Surrogate-model predictions

compound  theory  work of separation (WoS) [J m-2]
fcc Pt(110) deposited on hexagonal Mg(10-10)  ML-r2SCAN+rVV10  4.38
P6/mmm NdGa2(10-12) on C2/m CuAl(11-2)  ML-r2SCAN+rVV10  2.52